Estimates, from a fitted model

Columns: ML-estimated ionisation potential [eV]; ML-estimated formation enthalpy [eV/atom]; ML-estimated volume per atom V₀ [Å³/atom]
K3NiO4F3: 6.7, -1.7, 15.0
Rb2SiSb2: 3.1, -0.41, 37
SrMg4Sn2P6: 4.8, -0.66, 23
La3PbI11: 6.6, -1.5, 42
K2RbAs: 2.0, -0.46, 36
CsK2As: 1.8, -0.48, 37
CH5P2SnI3: 5.5, -0.17, 22
Hg2S: 5.8, -0.14, 24
SrMoRuO6: 6.2, -2.1, 13.7
PH9InC3I3: 6.0, -0.13, 17.6
CsK2P: 1.7, -0.40, 35
CaO0.92Te0.08: 4.7, -3.2, 15.4
CsK2N: 2.2, 0.08, 33
SrMg2P2: 4.6, -1.1, 23
WI3: 5.4, -0.21, 35
BaCSeNCl: 6.6, -1.2, 24
Si2Re6S11: 5.7, -0.62, 17.7
Na8SnAs4: 3.2, -0.53, 26
CoCu2SeClF11: 9.0, -1.7, 14.7
CH6NSiBr3: 6.7, -0.55, 16.3
Ba2MgSb2 (Ibam): 3.4, -1.1, 37
NiCSN (P63mc): 6.5, 0.05, 14.7
SnCl3H5CN2: 6.8, -0.49, 15.4
Cs4Cu3Br10: 6.3, -1.3, 33
Zn0.82Ge1.18N2: 6.8, -0.40, 11.5
SeF: 7.5, -1.0, 21
In3.89C2.29N0.71: 4.7, 0.40, 16.7
NiP0.5As0.5S3: 6.4, -0.39, 19.1
Ce4N2O3: 2.9, -2.9, 16.4
Xe0.9Sm0.1: 7.9, -0.47, 57
Cu0.01Bi1.4Ga0.6Se3: 6.1, -0.45, 27